Estimated by a model fitted to DFT

Compound; Theory; Remark; Work of separation [J/m²]
NdSe(100)/Mo2N(001); estimated r2SCAN+rVV10; -; 2.21
Mo(111)/As2S3(010); estimated r2SCAN+rVV10; this method failed a lab check: work of separation; 2.74
ScPt3(100)/Zn(10-10); estimated r2SCAN+rVV10; -; 3.4
Al(110)/bcc W(110); estimated r2SCAN+rVV10; -; 4.19